| crystal | space group | theory | result |
|---|---|---|---|
| Y₃Rh₂In₄ | P6̄, hexagonal | ML-r²SCAN | Drude plasma frequency 3.20 eV |
| V₅Sn₂Mn₂ | P1̄, triclinic | ML-r²SCAN | Drude plasma frequency 1.69 eV |
| Y₄IrSeS₂ | P2/m, monoclinic | ML-r2SCAN+rVV10 | Drude plasma frequency 2.91 eV |
| Fe₂NiSi | P4/nmm, tetragonal | ML-r²SCAN | Drude plasma frequency 4.80 eV |
| Y₅TiIn₁₈Pt₆ | P6̄, hexagonal | ML-r²SCAN | Drude plasma frequency 2.57 eV |
| Ba4Cu4N | I4/mmm | ML-r²SCAN | Drude plasma frequency 2.50 eV |
| La2Al3PtGa2 | P3m1 | ML-r²SCAN | Drude plasma frequency 3.39 eV |
| Ca₃Y₃TlNi₂Sn₄Pt₂ | P1̄, triclinic | ML-r²SCAN | Drude plasma frequency 2.46 eV |
| Sc₁₆InSb₁₅Te₃ | P2/m, monoclinic | ML-r2SCAN+rVV10 | Drude plasma frequency 2.08 eV |
| Pt2Cu5 | C2/m | ML-r²SCAN | Drude plasma frequency 5.62 eV |
| NiCu₃ | P4/mmm, tetragonal | ML-r²SCAN | Drude plasma frequency 6.34 eV |
| Cd₂MgAl | F4̄3m, cubic | ML-r²SCAN | ħω_p (r²SCAN) 8.51 eV |
| Mg6CuTi5 | Cmmm | ML-r²SCAN | Drude plasma frequency 2.11 eV |
| Y3AlFe8 | R3m | ML-r²SCAN | Drude plasma frequency 2.48 eV |
| ErFe6Si6 | Immm | ML-r²SCAN | Drude plasma frequency 2.00 eV |
| Ac₂Sb₃Pb | Cm, monoclinic | ML-r2SCAN, from the Fermi surface | direction-averaged plasma frequency 2.96 eV |
| AlSn₃Sb₃ | Pnma, orthorhombic | ML-r2SCAN+rVV10 | Drude plasma frequency 2.03 eV |
| MgAu₃Al | Pmmm, orthorhombic | ML-r²SCAN | Drude plasma frequency 7.21 eV |
| TlCuCrTe₃ | P2₁/m, monoclinic | ML-r2SCAN+rVV10 | Drude plasma frequency 2.18 eV |
| InGa12Ge2Bi3 | R3m | ML-r²SCAN | Drude plasma frequency 4.57 eV |
| La₃Ni₆Al₂ | Im3̄m, cubic | ML-r²SCAN | Drude plasma frequency 2.11 eV |
| La3Hf6CuAs5 | R3m | ML-r²SCAN | Drude plasma frequency 2.41 eV |
| Y₂Ga₂Ge₂IrRu₂ | P3m1, trigonal | ML-r²SCAN | Drude plasma frequency 4.09 eV |
| Zr₂VBi | C2/c, monoclinic | ML-r²SCAN | Drude plasma frequency 1.84 eV |